# Learned estimates of DFT results for possibly hypothetical materials

formula & symmetry & system & functional & remark & result \\
\hline
(O2)NbF6 & Immm & fluorine diffusion via vacancies, ion charge: -1, path: the easiest & ML-r²SCAN+rVV10 on a learned potential's paths & - & diffusion energy barrier 0.44 eV \\
Na4CdO4 & P-1 & (102) surface, from the bulk band edges & ML-HSE06 & - & VBM depth below vacuum 4.15 eV \\
Na(110) on Nb2C(01−11) (anti-CdI2 structure) & - & - & ML-r²SCAN+rVV10 & this method failed a lab check & W_sep 1.15 J m-2 \\
RbBaNbO4 & Pnma & (101) surface, from the bulk band edges & ML-r²SCAN+U & - & VBM depth below vacuum 5.53 eV \\
TiCrAg & P4/nmm & - & ML-r2SCAN & - & rigidity modulus 59 GPa \\
ZnSiAs2 (110) [I-42d]/BP (110) [F-43m] heterojunction & - & - & ML-r²SCAN+rVV10 with HSE06 band edges & - & VBM of ZnSiAs2 relative to BP -0.06 eV \\
Ag2BiFeBr6 & R3 & - & ML-r²SCAN+rVV10 & - & effective mass of a hole (m*_h) 3.11 m₀ \\
Pr4Zr2Co3As3 & Amm2 & - & ML-r²SCAN+D4 & - & bulk modulus 85 GPa \\
I-doped Ag at 400 K & - & - & ML-r2SCAN & - & free energy of grain boundary segregation -0.70 eV \\
amorphous 59.5Al2O3-27.6HfO2-12.9Nb2O5 (mol%) & - & - & ML-r²SCAN with HSE06's shift & a learned potential made the glass; this method failed a lab check & predicted optical band gap (Tauc) 4.47 eV \\
alpha-bismuth orthoniobate & - & niobium-site titanium (TiNb) & an ML model of the study of a defect (r²SCAN, against HSE06's band edges) & further charges may be stable & energy of formation of the defect with the Fermi energy at the gap centre, in the growth limit that favours it -0.26 eV \\
magnesium gallium sulfide (MgGa2S4) & Pnma & magnesium-site scandium (ScMg), defect formation energy minimized over growth conditions & ML-r²SCAN with HSE06 band edges & further charges may be stable & defect formation energy with E_F halfway between the VBM and CBM 0.12 eV \\
alpha-strontium monoaluminate & - & evaluated at temperature T = 300 K & ML-r2SCAN & - & isotopically pure lattice thermal conductivity 2.85 W/(m K) \\
Rb4MgZn2Cr2F15 & P3 & (02-21) surface, from the bulk band edges & ML-r2SCAN & - & VBM depth below vacuum 5.52 eV \\
amorphous Ge23P13In7Se57 & - & - & ML-r2SCAN & a learned potential made the glass & static dielectric constant 12.2 \\
Y2ScInS6 & R3 & - & ML-r2SCAN & - & electronic dielectric permittivity ε_el (r2SCAN meta-GGA) 6.66 \\
TiV2O7 & Pa-3 & titanium-site germanium (Ge(Ti)) & an ML model of the study of a defect (r²SCAN, against HSE06's band edges, with one trapped carrier's self-interaction removed) & further charges may be stable & energy of formation of the defect with the Fermi energy at the gap centre, in the growth limit that favours it 0.13 eV \\
single-layer GeSe supported on Ru (10-11) & - & - & ML-r²SCAN+rVV10 & - & unrelaxed work of adhesion 3.70 J m-2 \\
Hf2MoCo3 & P63/mmc & - & ML-r2SCAN & - & bulk modulus 176 GPa \\
ZrTaN & P4/nmm & (001) surface & ML-r²SCAN+rVV10 & - & vacuum work function 2.91 eV \\
La12Co5Zn & P4/m & - & ML-r2SCAN & - & formation enthalpy 0.00 eV per atom \\
Si4B30As4Sb & P-1 & (001) surface & ML-r²SCAN+rVV10 & - & surface formation energy 2.08 J m-2 \\
Hf2Ta6RuIn3 & Cccm & (110) surface & ML-r2SCAN & - & vacuum work function 4.16 eV \\
Sr9Ti4AlZn2Ni2 & C2/m & - & ML-r2SCAN & - & formation enthalpy -0.01 eV per atom \\
amorphous Zr51Co23Ni14Hf12 & - & - & ML-r2SCAN & a learned potential made the glass & energy of formation from the elements -0.14 eV per atom \\
La2NiPtSi4 & Fmmm & - & ML-r2SCAN & - & rigidity modulus 70 GPa \\
Sc4Pd3Zn2 & C2/m & - & ML-r2SCAN & - & free-carrier plasma frequency 3.30 eV \\
LaCe3MgSe3 & P1 & - & ML-r²SCAN+rVV10 & - & formation enthalpy -1.56 eV per atom \\
amorphous 60.4SiO2-18.3La2O3-21.3SrO (mol%) & - & - & an ML model of a learned potential & - & density (d) 4.15 g/cc \\
Dy2Ti3Mn6O15 & Fm-3m & interstitial H & an ML model of the study of a defect (r²SCAN, against HSE06's band edges) & further charges may be stable & energy of formation of the defect with the Fermi energy at the gap centre, in the growth limit that favours it 1.04 eV \\
MnPaCl6 & Pmm2 & - & ML-r²SCAN+U & - & bulk modulus 15.4 GPa \\
amorphous 53Sc2O3-29B2O3-18Na2O (mol%) & - & - & ML-r²SCAN+rVV10 & a learned potential made the glass & mass per unit volume 3.13 g/cc \\